Neural-network predictions (not first-principles results):

When U2TaCo9 [No. 4] is calculated with ML-DFT (r2SCAN), the estimated band gap is 0.00 eV.

When a LaSc8Ga2Te7Ir16(100) slab [No. 224] is calculated with ML-DFT (r2SCAN), the surface energy is 1.01 J/m2.

When cubic magnesium sulfide (100) with a tetragonal tungsten disilicide (110) overlayer is calculated with ML-r²SCAN+rVV10 with HSE06 band edges (remark: this method failed a lab check), the electron barrier is 1.33 eV.

When Rb2Sr3Si4Mo4O24 [No. 148] is calculated with ML-r²SCAN+rVV10, the estimated band gap is 3.33 eV.

We ran ML-r²SCAN+rVV10 on Ama2 Sr2SnS4(010) on F-43m BeS(100) (remark: this method failed a lab check) and found that its work of separation is 0.92 J/m².

When Y2LaSi6 [No. 191] is calculated with ML-DFT (r2SCAN), the shear modulus is 27.0 GPa.

When Au7Cu3 [No. 12] is calculated with ML-DFT (r2SCAN), the formation energy is -0.02 eV/atom.

We ran ML-r²SCAN+rVV10 on KNaSiBr6 [I4mm] and found that its shear modulus is 6.7 GPa.

We ran ML-r²SCAN+rVV10 on GeNbTe6 [P-1] and found that its formation energy is -0.21 eV/atom.

We ran ML-r²SCAN with HSE06's shift on a-InMgSe (atomic ratio In:Mg:Se = 31:15:54) (remark: a learned potential made the glass; this method failed a lab check) and found that its estimated Tauc gap is 1.48 eV.

We ran ML-r²SCAN with HSE06's shift on a-Al–Ta–Hf–O (12 at.% Al, 11.4 at.% Ta, 10 at.% Hf and 66.6 at.% O) (remark: a learned potential made the glass; this method failed a lab check) and found that its estimated Tauc gap is 4.95 eV.

We ran ML-DFT (r2SCAN) on amorphous SiO2/HfO2 with a mixed-oxide dipole layer (50% B, 50% La) (remark: a learned potential made the glass; this method failed a lab check; the HfO2 is largely crystalline) and found that its threshold shift is -0.466 V.